Estimates from a network trained on simulations for possibly hypothetical materials (not simulated directly)

[ML-hybrid DFT (HSE06)] rhombohedral Ba₄Nb₂O₁₂Te (R3m, No. 160), Ti substitutional on Nb (remark: further charges may be stable): acceptor ionization energy (0/−1) = 0.75 eV
[ML-hybrid DFT (HSE06)] cubic LiInSi (lithium indium silicide) (F4̄3m, No. 216), Li-on-In antisite defect (remark: further charges may be stable): acceptor ionization energy (0/−1) = 0.00 eV
[ML-hybrid DFT (HSE06)] GaOCl (Pmmn), O vacancy (remark: further charges may be stable): acceptor ionization energy (0/−1) = 4.81 eV
[ML-r2SCAN with HSE06 band edges] monoclinic FOP (P2₁, No. 4), Te substitutional on F (remark: further charges may be stable): acceptor ionization energy (0/−1) = 2.32 eV
[ML-DD-RSH-CAM] trigonal calcium metaantimonate (P3̄1m, No. 162), Na substitutional on Ca (remark: further charges may be stable): acceptor ionization energy (0/−1) = 2.43 eV
[ML-hybrid DFT (HSE06)] monoclinic Hg₂O₄Te (P2₁/c, No. 14), C substitutional on Te (remark: further charges may be stable): acceptor ionization energy (0/−1) = 1.83 eV
[ML-hybrid DFT (HSE06)] triclinic Br₂Dy₂I₁₂In₂PaRb (P1̄, No. 2), I monovacancy (remark: further charges may be stable; 4f levels left out): acceptor ionization energy (0/−1) = 1.98 eV
[ML-hybrid DFT (HSE06)] orthorhombic lithium orthothiosilicate (Cmcm, No. 63), Li-on-S antisite defect (remark: further charges may be stable): acceptor ionization energy (0/−1) = 3.35 eV
[ML-r2SCAN with HSE06 band edges] monoclinic B₄Ba₂Se₁₃ (P2₁/c, No. 14), Sr substitutional on Se (remark: further charges may be stable): acceptor ionization energy (0/−1) = 1.42 eV
[ML-r2SCAN with HSE06 band edges] rhombohedral RbRh₂S₃ (rubidium rhodium sulfide) (R3̄m, No. 166), S monovacancy (remark: further charges may be stable): acceptor ionization energy (0/−1) = 1.43 eV
[ML-r2SCAN with HSE06 band edges] monoclinic SrCoNpO₅ (strontium cobalt neptunium oxide) (C2/c, No. 15), Y substitutional on Sr (remark: further charges may be stable): acceptor ionization energy (0/−1) = 2.81 eV
[ML-r2SCAN with HSE06 band edges] orthorhombic Na₂LiCuTe₂ (sodium lithium copper telluride) (Ibam, No. 72), Sc substitutional on Cu (remark: further charges may be stable): acceptor ionization energy (0/−1) = 2.21 eV
[ML-DD-RSH-CAM] monoclinic NbS₄ (niobium sulfide) (C2/c, No. 15), As substitutional on S (remark: further charges may be stable): acceptor ionization energy (0/−1) = 0.85 eV
[ML-hybrid DFT (HSE06)] CdB2Se4 (Cccm), interstitial Se (remark: further charges may be stable): acceptor ionization energy (0/−1) = 1.92 eV
[ML-r2SCAN with HSE06 band edges] orthorhombic Cu₂MoO₄ (copper molybdenum oxide) (Fddd, No. 70), H interstitial defect (remark: further charges may be stable): acceptor ionization energy (0/−1) = 1.67 eV
[ML-r2SCAN+rVV10 with HSE06 band edges] tetragonal MgHgCd₂S₄ (magnesium mercury cadmium sulfide) (I4̄2m, No. 121), Li substitutional on Hg (remark: further charges may be stable): acceptor ionization energy (0/−1) = 0.32 eV
[ML-hybrid DFT (HSE06)] orthorhombic silver thioarsenate (Pmn2₁, No. 31), N substitutional on S (remark: further charges may be stable): acceptor ionization energy (0/−1) = 0.58 eV
[ML-r2SCAN with HSE06 band edges] BaMoO4 (I41/a), N on O's site (remark: further charges may be stable): acceptor ionization energy (0/−1) = 2.55 eV
[ML-hybrid DFT (HSE06)] Cs3RbLu8Ta4O24 (Pmn21), Mg on Lu's site (remark: further charges may be stable): acceptor ionization energy (0/−1) = 0.68 eV
[ML-hybrid DFT (HSE06)] monoclinic BaLaAlTe₄ (barium lanthanum aluminum telluride) (P2₁/m, No. 11), La monovacancy (remark: further charges may be stable): acceptor ionization energy (0/−1) = 0.23 eV
[ML-r2SCAN+rVV10 with HSE06 band edges] AgInTeSe (Cc), S on Te's site (remark: further charges may be stable): acceptor ionization energy (0/−1) = 1.31 eV
[ML-r2SCAN+rVV10 with HSE06 band edges] cubic LiCu₃HfSe₄ (lithium copper hafnium selenide) (P4̄3m, No. 215), Ta substitutional on Cu (remark: further charges may be stable): acceptor ionization energy (0/−1) = 2.19 eV
[ML-hybrid DFT (HSE06)] tetragonal AgInSiTe₄ (I4̄, No. 82), Al substitutional on Si (remark: further charges may be stable): acceptor ionization energy (0/−1) = 0.06 eV
[ML-r2SCAN with HSE06 band edges] BaCu2SnS4 (P3121), Bi on Sn's site (remark: further charges may be stable): acceptor ionization energy (0/−1) = 0.58 eV
[ML-DD-RSH-CAM] tetragonal GeMgSb₂ (I4̄2d, No. 122), Li substitutional on Mg (remark: further charges may be stable): acceptor ionization energy (0/−1) = 0.00 eV
[ML-hybrid DFT (HSE06)] tetragonal CdGe₂P₄Zn (I4̄, No. 82), C substitutional on P (remark: further charges may be stable): acceptor ionization energy (0/−1) = 0.03 eV
[ML-r2SCAN with HSE06 band edges] cubic ordered Mg₀.₇₅Zn₀.₂₅O (P4̄3m, No. 215), Co substitutional on Zn (remark: further charges may be stable): acceptor ionization energy (0/−1) = 4.91 eV
[ML-hybrid DFT (HSE06)] monoclinic O₆SbSr₂Y (P2₁/c, No. 14), N substitutional on O (remark: further charges may be stable): acceptor ionization energy (0/−1) = 2.48 eV
[ML-hybrid DFT (HSE06)] cubic magnesium ditelluride (Pa3̄, No. 205), N substitutional on Te (remark: further charges may be stable): acceptor ionization energy (0/−1) = 0.06 eV
[ML-hybrid DFT (HSE06)] monoclinic AsBeSbSn (Cc, No. 9), Sb monovacancy (remark: further charges may be stable): acceptor ionization energy (0/−1) = 0.36 eV
[ML-r2SCAN with HSE06 band edges] sulvanite-type copper vanadium selenide, I substitutional on Se (remark: further charges may be stable): acceptor ionization energy (0/−1) = 1.29 eV
[ML-r2SCAN with HSE06 band edges] orthorhombic B₃Ca₅ClO₉ (Pnma, No. 62), N substitutional on O (remark: further charges may be stable): acceptor ionization energy (0/−1) = 2.73 eV